Task: estimate the ML-r²SCAN result for trigonal Be3B7N7Te3 [P-3].
Answer: static dielectric constant κ 7.3

Q: What does ML-HSE06 give for monoclinic Nb16HgCa7O32 [Cm]?
A: The static dielectric constant κ is 14.3.

Task: estimate the ML-r²SCANh result for Mg3Cd2Si3As10 [I-42m].
Answer: static dielectric constant κ 11.7

Task: estimate the ML-r²SCAN and r²SCAN+rVV10 result for monoclinic KNa2O3H3 [P21/m].
Answer: static dielectric constant κ 7.7

Task: estimate the ML-r²SCAN and r²SCAN+rVV10 result for monoclinic Cs3GeTe3 [C2/c].
Answer: static dielectric constant κ 8.7

Task: estimate the ML-r²SCAN+U and HSE06 result for orthorhombic GaCoLi2F8 [Cmmm].
Answer: static dielectric constant κ 7.5

Q: What does ML-r²SCAN+U and HSE06 give for trigonal MnZnSrCl6 [P312]?
A: The static dielectric constant κ is 7.8.

Q: What does ML-r²SCAN and r²SCAN+rVV10 give for monoclinic Ge9As4P2 [C2/m]?
A: The static dielectric constant κ is 13.6.